{"formula": "film of HfNi2Si2 on c-BN(001)", "xc": "ML-r²SCAN", "interface energy [J/m²]": 3.48}
{"formula": "amorphous Ti57Y24Nb13Zr6 oxide", "xc": "ML-r2SCAN with HSE06's shift", "remark": "a learned potential made the glass; this method failed a lab check", "estimated Tauc band gap [eV]": 4.20}